Y2Co3Al9 in C2/c / ML-DFT-r2SCAN / heat of formation -0.53 eV per atom
amorphous tantalum aluminum lanthanum silicon oxide (Ta0.6Al0.18La0.12Si0.1O2.15) / ML-DFT-r2SCAN (remark: a learned potential made the glass) / static relative permittivity εr 14.9
CuNiMnO4 in P4122 / ML-r2SCAN+U and HSE06 / low-frequency dielectric constant 15.7
Lu(IO3)3 in P2_1/c, O vacancy (V_O) / ML-DFT-HSE06 (remark: further charges may be stable) / donor level (0/+) above Ev 2.12 eV
Ru3Os in P6_3/mmc / ML-DFT-r2SCAN / heat of formation -0.01 eV per atom
monolayer WSi2N4 on ZrTe2 / ML-r2SCAN+rVV10 with HSE06 band edges (remark: this method failed a lab check) / n-type Schottky barrier height 2.01 eV
amorphous zirconium barium hafnium silicon oxide (Zr0.47Ba0.22Hf0.17Si0.14O1.78) / ML-DFT-r2SCAN (remark: a learned potential made the glass) / static relative permittivity εr 16.5
Sc(HCO2)3 in R3m / ML-DFT-HSE06 / ion-clamped dielectric constant 2.67
Ca3La6Mg3S3N14 in P-1 / ML-r2SCAN+rVV10 / predicted VBM–CBM gap 1.07 eV
AuSn on AlN(0001) / ML-r2SCAN with HSE06 band edges (remark: this method failed a lab check) / n-type Schottky barrier height 2.34 eV
rutile-type RuO2(100)/cubic CaO(100) contact, coincidence cell 2 / ML-r2SCAN+rVV10 with HSE06 band edges (remark: this method failed a lab check) / n-type Schottky barrier height 4.56 eV
Ca8Mg12NbAl3 in Pm / ML-DFT-HSE06 / predicted VBM–CBM gap 0.00 eV